ML-r2SCAN gives LaNaCu2Si2 [P-3m1] a second-order elastic constant C13 of 43 GPa.
ML-r²SCAN+U gives Ge3 Ni2 O8 [R3̄m, rhombohedral] a second-order elastic constant C13 of 77 GPa.
ML-r²SCAN+U gives Ni1 O5 P1 Y1 [P1̄, triclinic] a second-order elastic constant C13 of 82 GPa.
ML-r2SCAN gives Ca3 Ni1 Y1 [C2/m, monoclinic] a second-order elastic constant C13 of 16 GPa.
ML-r2SCAN gives Au2 Ge1 [I4/mmm, tetragonal] a second-order elastic constant C13 of 94 GPa.
ML-r2SCAN gives ordered LaGe₀.₅Si₀.₅ [Cmc2₁, orthorhombic] a second-order elastic constant C13 of 42 GPa.
ML-r2SCAN gives Bi6 Mg1 O16 Se2 [C2, monoclinic] a second-order elastic constant C13 of 33 GPa.
ML-r2SCAN gives Al2 Ca3 Mg1 Ni1 Pt3 [Imm2, orthorhombic] a second-order elastic constant C13 of 62 GPa.
ML-r2SCAN predicts that Co3 Ni2 Sn2 [R3m, rhombohedral] has a second-order elastic constant C13 of 87 GPa.
ML-r2SCAN predicts that B2 Cl1 La1 Te4 [Cc, monoclinic] has a second-order elastic constant C13 of 15 GPa.
ML-r2SCAN predicts that Y8Zn2Ge4Pd5S [C2/m] has a second-order elastic constant C13 of 64 GPa.
ML-r²SCAN+rVV10 gives Ba8 F2 O1 Sb4 [I4/mmm, tetragonal] a second-order elastic constant C13 of 22 GPa.
ML-r2SCAN gives Cu1 In2 Pt3 [P6/mmm, hexagonal] a second-order elastic constant C13 of 103 GPa.
ML-r2SCAN predicts that Au3 Ba4 Y1 [Pm, monoclinic] has a second-order elastic constant C13 of 18 GPa.
ML-r²SCAN+rVV10 gives B2 Ca2 S5 [P1, triclinic] a second-order elastic constant C13 of 24 GPa.
ML-r2SCAN predicts that Al2 Ga1 Ta4 [R3̄m, rhombohedral] has a second-order elastic constant C13 of 101 GPa.